Estimated by a model fitted to DFT

We ran ML-estimated r²SCAN+rVV10 on P-31c Ti3O(0001) on P-6m2 WN(0001) and found that its work of separation is 7.77 J/m².
When monoclinic Cu6Sn5 (001) on top of PuBr3-type DyCl3 (001) is calculated with ML-estimated r²SCAN+rVV10 (remark: this method failed a lab check: work of separation), the work of separation is 0.42 J/m².
We ran ML-estimated r²SCAN+rVV10 on W(110) on B-ended MoB2(0001) (rhombohedral MoB2 structure) (remark: this method has passed no lab check, and failed one on pairs that react) and found that its work of separation is 5.23 J/m².
When cubic Nb3Sn (111) on top of trigonal Er2O2Se (0001) is calculated with ML-estimated r²SCAN+rVV10 (remark: this method failed a lab check: work of separation), the work of separation is 2.02 J/m².
When cubic Tl2PtCl6 (100) on top of tetragonal ZnP2 (001) is calculated with ML-estimated r²SCAN+rVV10, the work of separation is 0.42 J/m².
We ran ML-estimated r²SCAN+rVV10 on face-centered cubic Pb (111) on top of D88 Ti5Si3 (0001) and found that its work of separation is 2.01 J/m².
When monoclinic NbTe2 (20-1) on top of orthorhombic K2S3 (110) is calculated with ML-estimated r²SCAN+rVV10 (remark: this method failed a lab check: work of separation), the work of separation is 0.27 J/m².
When F-43m AlSb(110) on Pnma YF3(010) is calculated with ML-estimated r²SCAN+rVV10, the work of separation is 0.6 J/m².
We ran ML-estimated r²SCAN+rVV10 on cubic ScAs (100) on top of mullite-type Bi2Al4O9 (001) (remark: this method failed a lab check: work of separation) and found that its work of separation is 0.95 J/m².
When CsCl-type TiRe (100) on top of tetragonal AgYTe2 (001) is calculated with ML-estimated r²SCAN+rVV10 (remark: this method failed a lab check: work of separation), the work of separation is 2.28 J/m².
We ran ML-estimated r²SCAN+rVV10 on B2 YbIn (110) on top of rhombohedral MoB2 (10-11) and found that its work of separation is 3.12 J/m².
We ran ML-estimated r²SCAN+rVV10 on K (110) deposited on TiO2 (110) (brookite structure) (remark: this method failed a lab check: a work of adhesion's change between two substrates) and found that its work of separation is 1.26 J/m².
When cubic VN (100) on top of orthorhombic Ru2Si (010) is calculated with ML-estimated r²SCAN+rVV10, the work of separation is 2.72 J/m².
When Fm-3m ScB12(110) on P2/c ScTaO4(110) is calculated with ML-estimated r²SCAN+rVV10 (remark: this method failed a lab check: work of separation), the work of separation is 2.03 J/m².
We ran ML-estimated r²SCAN+rVV10 on β-Co (110) on top of cubic YB12 (110) and found that its work of separation is 4.66 J/m².
When cubic MgAu (111) on top of hexagonal WS2 (0001) is calculated with ML-estimated r²SCAN+rVV10 (remark: this method failed a lab check: work of separation), the work of separation is 0.74 J/m².
When B1 MgO (100) on top of tetragonal SrAu2O4 (100) is calculated with ML-estimated r²SCAN+rVV10, the work of separation is 0.99 J/m².
When Pm-3n W(111) on Pm-3n Mo3Si(111) is calculated with ML-estimated r²SCAN+rVV10, the work of separation is 6.39 J/m².
When I4/mmm Ca4P2O(110) on Fdd2 Ba3P4(010) is calculated with ML-estimated r²SCAN+rVV10, the work of separation is 0.98 J/m².
When Pm-3m HoHg(110) on R-3m LiPb(11-20) is calculated with ML-estimated r²SCAN+rVV10, the work of separation is 1.66 J/m².
We ran ML-estimated r²SCAN+rVV10 on CoAl (110) deposited on RhSi (001) (FeSi type) (remark: this method has passed no lab check, and failed one on pairs that react) and found that its work of separation is 3.45 J/m².
We ran ML-estimated r²SCAN+rVV10 on tetragonal Ni3P (110) on top of NaCl-type HoAs (100) and found that its work of separation is 1.83 J/m².
When Cu3Au-type VIr3 (100) on top of A15 Nb3Au (100) is calculated with ML-estimated r²SCAN+rVV10, the work of separation is 5.73 J/m².
When cubic MgAg (100) on top of orthorhombic NbB (010) is calculated with ML-estimated r²SCAN+rVV10, the work of separation is 3.46 J/m².
When hexagonal Sc5Si3 (0001) on top of cubic ZnSe (111)A is calculated with ML-estimated r²SCAN+rVV10 (remark: this method failed a lab check: work of separation), the work of separation is 2.24 J/m².
We ran ML-estimated r²SCAN+rVV10 on Fm-3m Al(110) on I4/mmm Nd2O2Te(103) (remark: this method failed a lab check: work of separation) and found that its work of separation is 0.99 J/m².
We ran ML-estimated r²SCAN+rVV10 on F-43m AlAs(110) on Fm-3m Rb2O(111) and found that its work of separation is 0.38 J/m².
When A15 W (100) on top of cubic LaRu2 (100) is calculated with ML-estimated r²SCAN+rVV10, the work of separation is 4.6 J/m².
When hexagonal NbSe2 (0001) on top of orthorhombic Mo2C (101) is calculated with ML-estimated r²SCAN+rVV10, the work of separation is 2.4 J/m².
We ran ML-estimated r²SCAN+rVV10 on hexagonal BaAg5 (11-21) on top of orthorhombic Ir2Si (010) and found that its work of separation is 2.44 J/m².
We ran ML-estimated r²SCAN+rVV10 on Pm-3m LaPb3(100) on P4/mmm TiAlN2(001) [rock salt (100)] and found that its work of separation is 1.35 J/m².
When trigonal Co2AlSi2 (0001) on top of hexagonal BaAgP (0001) is calculated with ML-estimated r²SCAN+rVV10 (remark: this method failed a lab check: work of separation), the work of separation is 0.92 J/m².